Source of all values: a machine-learned model estimating the named method's output, not calculations or measurements. Some random noise has been added.

The ML-estimated r²SCAN functional places the best-site segregation energy (interface minus semiconductor interior) for the CoSi2/SiGe (110) interface with one Ag atom in an interstitial position (remark: an idealized interface) at about -1.4 eV.
The value we adopt for the ML-estimated r²SCAN energy of segregation (dopant at the optimal interface site minus dopant in the semiconductor) of interstitial Al sitting between the PtIn2 film and the Ge (100) surface (remark: an idealized interface) is -2.3 eV.
For a system consisting of an extra N atom between lattice sites at the plane of contact between Au and Si (110) (remark: an idealized interface), the ML-estimated r²SCAN interfacial dopant segregation energy is -1.87 eV.
ML-estimated r²SCAN | interstitial Cr at the junction of Y2O3 and SiGe (100) (remark: an idealized interface; a learned potential made the glass) | segregation energy | -1.3 eV
With the ML-estimated r²SCAN functional, the segregation energy per dopant atom for Zr at an interstitial site at the interface that SiGe (100) forms with Ca (fcc) (remark: an idealized interface) works out to about -1.5 eV.
For the energy of segregation (dopant at the optimal interface site minus dopant in the semiconductor) for the Ru_i defect at the plane of contact between Pd and SiGe (110) (remark: an idealized interface), the ML-estimated r²SCAN value is -2.5 eV.
The ML-estimated r²SCAN value of the interface segregation energy (referenced to the dopant inside the semiconductor, negative if the best interface site attracts it) for Zn at a site normally held by Si where Bi (arsenic type) meets Si (111) (remark: an idealized interface) is -1.2 eV.
Result for one Zn atom in an interstitial position at the interface of Ir2Si on SiGe (100) (remark: an idealized interface), ML-estimated r²SCAN level, segregation energy per atom (most stable interface position minus a position inside the semiconductor): -2.05 eV.
Using ML-estimated r²SCAN, we find that the segregation energy per dopant atom for B at an interstitial site at the buried interface of Pt3Si-covered Ge (100) (remark: an idealized interface) is about -3.3 eV.
For the Co interstitial at the Si (110) face beneath a layer of Ni2Ge (remark: an idealized interface), the best-site segregation energy (interface minus semiconductor interior) at the ML-estimated r²SCAN level of theory is -2.1 eV.
We report the ML-estimated r²SCAN segregation energy (best interface site versus semiconductor bulk, negative values favour pile-up) for the TaGe2/Si (110) heterointerface hosting the Ti interstitial (remark: an idealized interface) as -2.5 eV.
In the ML-estimated r²SCAN description of an interface between Hf0.5Zr0.5O1.45N0.36 and Si (100) containing H at an interstitial site (remark: an idealized interface; a learned potential made the glass), the interface segregation energy (referenced to the dopant inside the semiconductor, negative if the best interface site attracts it) is -0.96 eV.
In ML-estimated r²SCAN, the interface segregation energy (referenced to the dopant inside the semiconductor, negative if the best interface site attracts it) associated with interstitial Nb at the buried interface of Ti2Pd3-covered SiGe (100) (remark: an idealized interface) is about -1.8 eV.
The value we adopt for the ML-estimated r²SCAN minimum segregation energy (interface minus semiconductor interior, at the most favourable site) of the B_Ge substitutional defect at the interface between ZrSi and Ge (110) (remark: an idealized interface) is -0.1 eV.
The ML-estimated r²SCAN prediction for the best-site segregation energy (interface minus semiconductor interior) of Sb at a site normally held by Si at the interface of Si (110) with an overlayer of W (remark: an idealized interface) is -0.75 eV.
The dopant segregation energy (best interface site relative to the semiconductor interior, negative if the interface is preferred) for Pt at an interstitial site at the interface of Si (100) with an overlayer of YPb2 (remark: an idealized interface), according to ML-estimated r²SCAN, is -2.6 eV.
Q: What is the ML-estimated r²SCAN interface segregation energy for the Li/Si (111) interface with a single Bi atom replacing Si (remark: an idealized interface)? A: -1.9 eV.
